## RuNi3Ge4 (space group Pm)
ML-r2SCAN results
density: 8.66 g/cm^3

## TiWO4 (space group P2/c)
ML-r2SCAN results
density: 7.56 g/cm^3

## Cs5HgTa6Cl36 (space group P1)
ML-r2SCAN results
density: 3.62 g/cm^3

## Sc24CrSe24S23 (space group R3m)
ML-r2SCAN results
density: 3.90 g/cm^3